Machine-learning estimates, not calculations

Q: What does estimated HSE06 give for P at a site normally held by O paired with Ga occupying one Ge site at nearest-neighbour distance in alpha-quartz GeO2 [P3121]?
A: The energy released by the reaction Ga_Ge(0) + P_O(+1) → Ga_Ge–P_O(+1) is 2.79 eV.

Task: estimate the ML-predicted HSE06 result for a complex of one In atom in place of a host Ge atom and I occupying one Ge site at nearest-neighbour separation in diamond-cubic Ge [Fd-3m].
Answer: binding energy of the pair in charge state 0 0.93 eV

Task: estimate the surrogate HSE06 result for one Zr atom in place of a host Si atom immediately neighbouring an extra C atom between lattice sites in beta-Si3N4.
Answer: E_B (neutral) 0.82 eV

Q: What does ML-estimated HSE06 give for the nearest-neighbour pair of Si occupying one Hf site and one Mo atom in place of a host Hf atom in monoclinic HfO2?
A: The pair binding energy (Mo_Hf(-1) + Si_Hf(-2) → Mo_Hf–Si_Hf(-3)) is -0.37 eV.

Task: estimate the estimated HSE06 result for a missing Ga atom next to an extra, interstitial F atom in β-Ga2O3 (remark: shallow levels aren't counted).
Answer: charge transition level (0/-2) below the conduction band minimum 2.19 eV

Task: estimate the estimated HSE06 result for P at a site normally held by In as a nearest neighbour of one Ni atom in an interstitial position in zinc-blende InP [F-43m] (remark: shallow levels aren't counted).
Answer: charge transition level (+2/+1) below the conduction band minimum 0.55 eV

Task: estimate the ML-predicted HSE06 result for Ca on Si's site next to a vacancy of Zr in zircon, ZrSiO4 (remark: shallow levels aren't counted).
Answer: -4/-6 level relative to the VBM 3.28 eV

Task: estimate the ML-predicted HSE06 result for Zn substituting for Zr paired with N at an interstitial site at nearest-neighbour distance in Hf0.5Zr0.5O2 in hafnia's polar orthorhombic form, with Hf and Zr in alternate (001) planes.
Answer: binding energy of the pair in charge state +3 2.7 eV

Q: What does surrogate HSE06 give for P on Si's site next to interstitial Be in 4H-SiC?
A: The binding energy (positive if they attract) (P_Si(+1) + Be_i(0) → P_Si–Be_i(+1)) is 0.29 eV.

Task: estimate the surrogate HSE06 result for the P_Ga-Zn_Ga pair in cubic GaSb.
Answer: binding energy associated with P_Ga(0) + Zn_Ga(-1) → P_Ga–Zn_Ga(-1) 0.12 eV

Q: What does ML-estimated HSE06 give for migration of interstitial Cr in WS2 [P63/mmc] (bulk 2H, charge 0)?
A: The rate-limiting migration barrier is 1.1 eV.

Q: What does estimated HSE06 give for a germanium atom occupying a silicon site paired with a Cl_i interstitial in diamond cubic Si (remark: shallow levels aren't counted)?
A: The thermodynamic charge transition level (+1/0) from the valence band is 1.07 eV.